film of Ni5Ga3 on AlP(110)
functional: ML-r2SCAN with HSE06 band edges
remark: this method failed a lab check
Schottky barrier Φn: 0.72 eV

film of ScNi on AlAs(001)
functional: ML-r2SCAN with HSE06 band edges
remark: this method failed a lab check
Schottky barrier Φn: 0.53 eV

film of Ca5Si3 on β-Ga2O3(100)
functional: ML-r2SCAN with HSE06 band edges
remark: this method failed a lab check
Schottky barrier Φn: 0.11 eV

film of VNi3 on AlGaN2(0001)
functional: ML-r2SCAN with HSE06 band edges
remark: this method failed a lab check
Schottky barrier Φn: 1.64 eV

film of NbC on Ge(001)
functional: ML-r2SCAN with HSE06 band edges
remark: this method failed a lab check
Schottky barrier Φn: 0.56 eV

Pd2Sn on SiGe(110)
functional: ML-r2SCAN with HSE06 band edges
remark: this method failed a lab check
Schottky barrier Φn: 0.74 eV

film of Ti2N on O-terminated diamond(110)
functional: ML-r2SCAN with HSE06 band edges
remark: this method failed a lab check
Schottky barrier Φn: 3.22 eV

HfMo2 on Si(001), with segregated Te
functional: ML-r2SCAN with HSE06 band edges
remark: this method failed a lab check
Schottky barrier Φn: 0.28 eV

film of In on SiGe(110)
functional: ML-r2SCAN with HSE06 band edges
remark: this method failed a lab check
Schottky barrier Φn: 0.88 eV

film of Pd2Si on diamond(110)
functional: ML-r2SCAN with HSE06 band edges
remark: this method failed a lab check
Schottky barrier Φn: 4.23 eV

Ti2Ga on Si(111), with segregated Er
functional: ML-r2SCAN with HSE06 band edges
remark: this method failed a lab check; 4f levels left out
Schottky barrier Φn: 0.23 eV

film of V2H on diamond(110)
functional: ML-r2SCAN with HSE06 band edges
remark: this method failed a lab check
Schottky barrier Φn: 4.29 eV

TaPt3 on AlGaN2(10-10)
functional: ML-r2SCAN with HSE06 band edges
remark: this method failed a lab check
Schottky barrier Φn: 1.80 eV

ScCo on β-Ga2O3(100)
functional: ML-r2SCAN with HSE06 band edges
remark: this method failed a lab check
Schottky barrier Φn: -0.01 eV

MoB on AlSb(001)
functional: ML-r2SCAN with HSE06 band edges
remark: this method failed a lab check
Schottky barrier Φn: 0.99 eV

Hf4CuSi4 on ZnO(10-10)
functional: ML-r2SCAN with HSE06 band edges
remark: this method failed a lab check
Schottky barrier Φn: -0.31 eV